Estimated by a model fitted to DFT

{"compound": "cubic Sc2O3", "space_group": "Ia-3", "system": "Cl-on-O substitution with an extra K atom between lattice sites as its nearest neighbour", "method": "ML-estimated HSE06", "remark": "shallow levels aren't counted", "+4/+2 ionization level above the VBM [eV]": 0.11}